Estimates, from a fitted model

Table. ML-estimated enthalpy of formation [eV/atom].
MoLi = 0.17
Pt₂In = -0.49
Y10SiSb6As = -1.22
erbium(III) hydride = -0.62
PrCe₆ [Pm3̄m, #221] = -0.07
MoH2 = 0.01
Cu₂YO₄ = -1.94
Tl₄HfSe₂S₆ = -0.59
Sr₃BrF₁₁ = -2.91
Ru₃Nb₂Ba₃Se₄O₁₀ = -2.06
Rh₂Sc = -0.66
Gd₃Si₂IO₈ = -3.39
Hf4B = -0.34
ReTaS₄ [P6̄m2, #187] = -0.91
Te2WO7 [P21/c] = -1.53
FeW₃ = 0.07
BiAgSBr₂ = -0.53
Bi₂Tb₆CaO₁₃ = -3.15
IrNb₂ = -0.37
CGe = 0.12
Ir₃Yb = -0.50
Ru₃Bi₂I₆O₂₄ = -0.67
V6Sb4H6C3 [P21/c] = -0.23
ClN3 = 0.56
SiAg2S4Pt = -0.46
praseodymium orthoborate = -3.40
K3FeF6 = -2.91
Tb0.097Ho0.873O2 = -3.42
iron monoantimonide = -0.08
Y₃Sb₂ = -1.17
rubidium hexafluorophosphate = -3.00
Tm₂₄Sm₅ = -0.05